Learned estimates of DFT results for known or invented materials.

When Cu3AuS2 (#166) is calculated with ML-HSE06 with spin-orbit coupling where it matters, over all directions, the conduction-band effective mass is 0.38 mₑ.
We ran ML-DFT-r2SCAN on LiTaOsSi (F-43m) and found that its conduction-band effective mass is 0.33 mₑ.
We ran ML-r2SCAN+rVV10 on Ba6TeSe2S3 (#2) and found that its conduction-band effective mass is 0.46 mₑ.
When C19H15BrRh2O (#2) is calculated with ML-r2SCAN+rVV10, the conduction-band effective mass is 6.6 mₑ.
When AlGeTe (#166) (carriers: electrons) is calculated with ML-HSE06 with spin-orbit coupling where it matters, over all directions, the conduction-band effective mass is 0.33 mₑ.
We ran ML-DFT-r2SCAN on ZnCr3O(PO4)3 (P21/m) and found that its conduction-band effective mass is 3.8 mₑ.
We ran ML-r2SCAN+rVV10 on RbK2Cu3Sb2 (#166) and found that its conduction-band effective mass is 0.33 mₑ.
When LiCaI3 (#11) is calculated with ML-r2SCAN+rVV10, the conduction-band effective mass is 0.87 mₑ.
We ran ML-r2SCAN+rVV10 on silver hexafluorophosphate (AgPF6) (#166) and found that its conduction-band effective mass is 0.63 mₑ.
When Na2Ti2Sn2O7 (#1) is calculated with ML-DFT-r2SCAN, the conduction-band effective mass is 1.61 mₑ.
We ran ML-r2SCAN+U on KCrF4 (#63) and found that its conduction-band effective mass is 2.06 mₑ.
When Rb2NbBr5Cl (#107) is calculated with ML-r2SCAN+rVV10, the conduction-band effective mass is 1.67 mₑ.